Estimates, from a fitted model

# ML-estimated bandgap [eV]; ML-estimated coefficient of thermal conductivity [W/(m K)]; ML-estimated Young modulus [gigapascals]; ML-estimated formation energy [eV/atom]
K4Hf3Se15 is 1.90 1.01 33 -1.10
TiLaPO2 is 0.70 2.55 160 -2.88
Ho2TeO5 is 3.88 1.71 120 -2.95
Al0.85Gd0.15Br3 is 4.53 0.74 13 -1.50
W0.97Te0.03O3 is 2.77 7.6 200 -2.15
Y3Rb3AsP3 is 1.12 1.40 44 -1.14
P4/nmm PrTeCuO is 2.30 2.18 78 -1.97
Cd0.44Mg0.56Te is 2.49 2.19 35 -0.79
Mo0.25W0.75O3 is 2.62 4.88 160 -2.12
ZnC2Br2O6F6 is 4.82 1.20 24 -1.04
Cd0.9Mg0.1Se is 1.97 3.10 41 -0.79
Tl2TeSe2.2S0.8 is 1.23 0.382 25 -0.20
Sr4Te7 is 1.22 1.26 48 -1.39
Li0.1Na0.9NO2 is 3.20 1.72 29 -0.95
Cmce NiY2O4 is 3.55 3.61 190 -3.11
Cs2GeS3.96O0.04 is 2.92 0.65 19 -1.02